Approximate values from a learned model for possibly hypothetical materials.

When Pt2Zn3Ba2 (C2/m, monoclinic) is calculated with ML-r²SCAN, the elastic constant (C66) is 20.5 GPa.

We ran ML-r²SCAN+U on RhFe9O20 (P1, triclinic) and found that its elastic constant (C66) is 70.0 GPa.

We ran ML-r²SCAN on strontium pyrotantalate (C2/m, monoclinic) and found that its elastic constant (C66) is 22.7 GPa.

When Y2GeSi2 (Cmcm, orthorhombic) is calculated with ML-r²SCAN, the elastic constant (C66) is 59.2 GPa.

We ran ML-r²SCAN+rVV10 on RbV5Te8 (C2/m) and found that its elastic constant (C66) is 25.9 GPa.

When Zr3NiN (Cmcm) is calculated with ML-r²SCAN, the elastic constant (C66) is 89.2 GPa.

When Sr2LaGaP3Pd2 (P1, triclinic) is calculated with ML-r²SCAN, the elastic constant (C66) is 37.6 GPa.

When Ni2Pt3O8 (C2/m) is calculated with ML-r²SCAN, the elastic constant (C66) is 39.5 GPa.

We ran ML-r²SCAN on Ir2OsZn (P4/mmm, tetragonal) and found that its elastic constant (C66) is 141.9 GPa.

We ran ML-r²SCAN on Pd4Zr2Mg15Sr3 (Immm, orthorhombic) and found that its elastic constant (C66) is 30.6 GPa.

When ScCu2 (Imma) is calculated with ML-r²SCAN, the elastic constant (C66) is 24.3 GPa.

We ran ML-r²SCAN+rVV10 on RbPHSe3 (C2/m) and found that its elastic constant (C66) is 8.0 GPa.